Surrogate-model predictions for materials that may not exist (not simulated directly)

We ran ML-r2SCAN+rVV10 on a (110) slab of GaO₆Sr₂Y [Fm-3m, No. 225] and found that its surface energy σ is 1.1 J/m2.

We ran ML-r2SCAN+rVV10 on Cu₂S₄Zn₃ [P2/m, No. 10] (remark: without LO-TO splitting) and found that its ω_max(Γ) is 365 cm⁻¹.

When W2B3 [P-3m1] is calculated with ML-r2SCAN, the bulk modulus K is 341 GPa.

We ran ML-HSE06+SOC on ZnCdSe (Zn content 50%)/InGaAs (In content 31.25%), pseudomorphic on GaAs(001) (remark: this method failed a lab check) and found that its Ev(Zn₀.₅Cd₀.₅Se) - Ev(In₀.₃₁₂₅Ga₀.₆₈₇₅As) is -0.9 eV.

When CaO₁₁Ti₅ [P2₁/c, No. 14] is calculated with ML-r2SCAN, the G-modulus is 72 GPa.

When Ag5Hg2In5(SeO4)12 [P2/m] is calculated with ML-HSE06, the formation energy per atom is -0.8 eV atom⁻¹.

When amorphous B42Al37Si17Y4 oxide is calculated with ML-r2SCAN+rVV10 (remark: a learned potential made the glass), the Young's modulus E is 70 GPa.

We ran ML-r2SCAN on Ba in dilute solid solution in Mn [I4₁/amd, No. 141] and found that its dissolution energy from the elemental solute is 3.9 eV.

We ran ML-r2SCAN+rVV10 on the (110) surface of Cu2HgSnSe4 [I-42m] and found that its valence band maximum below the vacuum level is 5.2 eV.

We ran an ML model of a dielectric-dependent hybrid+SOC on BaSn₀.₇₅Ge₀.₂₅O₃/Ba₀.₅Pb₀.₅ZrO₃, pseudomorphic on NdScO₃(001) (remark: this method failed a lab check) and found that its Ec(Ba₀.₅Pb₀.₅ZrO₃) - Ec(BaSn₀.₇₅Ge₀.₂₅O₃) is 2.4 eV.

We ran ML-HSE06 on GeNaO₅V [P2₁/c, No. 14] and found that its optical permittivity ε_opt is 3.6.

When a neutral strontium-site vacancy (VSr) in MnO₃Sr₂ [C2/m, No. 12] (Sr-rich) is calculated with ML-r2SCAN, the formation enthalpy is 4.8 eV.

When Bi₃S₈Y₅ [R-3m, No. 166] is calculated with ML-HSE06, the estimated E_gap is 0.0 eV.

When In0.75Al0.25As0.8125P0.1875/MgSe on InP(110) is calculated with ML-HSE06+SOC (remark: this method failed a lab check), the Ec(MgSe) - Ec(In₀.₇₅Al₀.₂₅As₀.₈₁₂₅P₀.₁₈₇₅) is 0.7 eV.

When SiGe covered by a-Al₀.₆Sn₀.₄O₁.₇ is calculated with ML-r2SCAN with hybrid band edges (remark: a learned potential made the glass; this method failed a lab check), the electron tunneling barrier is 0.0 eV.

When Mn₂O₆Sn [Pbcn, No. 60] is calculated with ML-HSE06, the G-modulus is 121 GPa.